Estimates for ideal, clean interfaces

At the surrogate r²SCAN+rVV10 level, I4/mcm Cr5B3(001)/Fm-3m Al(100) shows a work of separation W_sep of 5.03 J m-2.
According to surrogate r²SCAN+rVV10, P-3m1 SiTe2(0001)/P63/mmc SrIn2P2(0001) (remark: this method failed a lab check: work of separation) has a work of separation W_sep of 0.93 J m-2.